Estimates for ideal, clean interfaces

- antifluorite Ir2P(110)/hexagonal Zr5Ge3(10-10) junction: surrogate r²SCAN+rVV10 work of separation 4.46 J/m²